Estimates, from a fitted model

Table. ML-estimated volume per atom [Å³].
BaSmAgS3 is 24.8
C2CaN2O2 is 11.25
monoclinic CuH12K2O14Te2 [P21/c, monoclinic] is 10.47
H3I2O2Si2Tc is 20.8
Al7Cs is 23.0
B8Al2H16PtO8 [P-1] is 10.02
S2N2ClO4F is 16.06
As3IMn5O12 is 13.98
NbPTe is 19.70
Zn3Ru3Se9NO4 is 20.7
Na4Ge2Se5 is 25.4
GdMg4 is 25.3
LiSbSe3Sr is 26.2
AsS4Sc is 23.0
cubic CoV3 [Pm-3n, cubic] is 12.82
CsI3Rb2 is 49.2
CsY3Br3Cl4 is 30.4
ErTeO3F is 14.95
MgPbCl6 is 26.0
CaH3I3Sn is 26.9
Dy2O11Te4Ti2 is 15.54
AgNa2O4P is 13.13
PdRuSn is 16.45
BaZr6S8 is 20.8
Ga2Mn3O15W3 is 11.38
F2GeSe4Ti2 is 21.0
MoH6C2S2BrO is 13.56
Ga3NdO12Sc4 is 11.61
Ce3CuIn11 is 24.9
Cu0.735In0.71Ge0.285S1.8O0.2 is 20.4
KLi2P is 21.4
F11NSb2Te is 16.12